Estimated by a model fitted to DFT

## Cu2GeTe3 (101) grown on DyH2 (111)
estimated r²SCAN+rVV10 results
work of separation: 1.33 J/m²

## Pm-3m BaMoO3(110) on Pm-3m TbZn(110)
estimated r²SCAN+rVV10 results
work of separation: 2.17 J/m²

## Pm-3m FeRh(110) on Ibam Ba2ZnBi2(110)
estimated r²SCAN+rVV10 results
remark: this method failed a lab check: work of separation
work of separation: 1.23 J/m²

## CuZn (110)/Ca-terminated CaTiO3 (010) (orthorhombic perovskite type)
estimated r²SCAN+rVV10 results
remark: this method failed a lab check: a work of adhesion's change between two substrates
work of separation: 0.86 J/m²

## MoB2 (10-14) grown on TbZn (100)
estimated r²SCAN+rVV10 results
work of separation: 3.34 J/m²

## GaAs (110) grown on ZrOS (100)
estimated r²SCAN+rVV10 results
work of separation: 1.01 J/m²

## ZrW2 (110) grown on Cr5B3 (101)
estimated r²SCAN+rVV10 results
work of separation: 6.18 J/m²

## Cs (110) grown on ZrMo2 (110)
estimated r²SCAN+rVV10 results
work of separation: 0.89 J/m²

## Na(110) on ThO2(111) (fluorite structure)
estimated r²SCAN+rVV10 results
remark: this method failed a lab check: a work of adhesion's change between two substrates
work of separation: 0.37 J/m²

## Cu3Au (110) grown on Ge (100)
estimated r²SCAN+rVV10 results
remark: this method failed a lab check: work of separation
work of separation: 2.24 J/m²

## β-W (100) grown on Re (0001)
estimated r²SCAN+rVV10 results
work of separation: 5.92 J/m²

## Ag (001)/MgF2 (101) (rutile type)
estimated r²SCAN+rVV10 results
remark: this method failed a lab check: a work of adhesion's change between two substrates
work of separation: 0.45 J/m²